These calculated values have been blurred a little, so none is exact

Compound & Space group & System & Functional & Remark & Result \\
\hline
wurtzite GaN & - & boron–calcium complex (B$_\text{Ga}$–Ca$_\text{Ga}$) & approximate HSE06 & - & (-/0) thermodynamic transition level below the conduction band edge 2.08 eV \\
α-SnO & P4/nmm, no. 129 & yttrium–vacancy complex (Y$_\text{Sn}$–V$_\text{O}$) & approximate HSE06 & Y_Sn–v_O(+1) has rearranged away from the named sites; Y_Sn–v_O(-1) has rearranged away from the named sites; at or just beyond a band edge in HSE06 & (-/+) thermodynamic transition level below the conduction band edge 0.12 eV \\
monoclinic HfO2 & P21/c & Ca on Hf's site next to Nb on Hf's site & approximate HSE06 & - & (2-/-) thermodynamic transition level below the conduction band edge 2.32 eV \\